Predictions of a model fitted to DFT for known or invented materials.

Q: What does ML-r2SCAN meta-GGA give for a (001)-oriented surface of VIrPtAl [I-4m2, No. 119]?
A: The work function is 4.41 eV.

Q: What does ML-DD-RSH-CAM give for a W(B) center in B2O3 [Cmc2_1, No. 36] (remark: further charges may be stable)?
A: The transition level above valence band (0/-1) is 8.00 eV.

Task: estimate the ML-r2SCAN+rVV10 result for LiCsPuCl6 [P-31c, No. 163].
Answer: electron effective mass 41 m_e

Q: What does ML-r2SCAN+U give for a V(O)⁰ center in La2Cu2MgO6 [I4/mmm, No. 139] (oxygen chemical potential at its upper limit)?
A: The formation energy is 2.50 eV.

Task: estimate the ML-r2SCAN meta-GGA result for ScRhIrSn [C2/m, No. 12].
Answer: shear modulus 81 GPa

Task: estimate the ML-r2SCAN+rVV10 with HSE06 band edges result for the tetragonal Si3Ge(110) [diamond structure (100)]/cubic calcium oxide (100) interface.
Answer: valence offset (film less substrate) 3.38 eV

Task: estimate the ML-r2SCAN, quasi-harmonic to first order result for HfZr2AlZn4Ir [I-42m].
Answer: mean linear thermal expansion at 300 K by r2SCAN 9.6 10⁻⁶/K

Task: estimate the ML-HSE06 hybrid DFT result for Sr24Nb15O60(SeO4) [R3m].
Answer: predicted band gap 2.31 eV

Q: What does ML-r2SCAN+rVV10 with HSE06 band edges give for interstitial H in WMoSe4 [Amm2] (remark: further charges may be stable)?
A: The transition level above valence band (0/-1) is 1.36 eV.

Task: estimate the ML-r2SCAN meta-GGA result for Hf2Pd2InBi [I-42d, No. 122].
Answer: bulk modulus 122 GPa

Task: estimate the ML-r2SCAN+rVV10 with HSE06 band edges result for a Se(Sb) center in Mg4Sb2O [I4/mmm, No. 139] (remark: further charges may be stable).
Answer: transition level above valence band (+1/0) 1.10 eV

Q: What does ML-r2SCAN meta-GGA give for Ca2RuIn [Immm, No. 71]?
A: The plasma frequency is 3.85 eV.